crystal	space group	theory	electronic permittivity
Mg3Si5NiHg2GeP12	P-1	ML-r²SCAN and r²SCAN+rVV10	11.4
Sr₂MnCrO₆	R3̄m	ML-r²SCAN+U and HSE06	5.77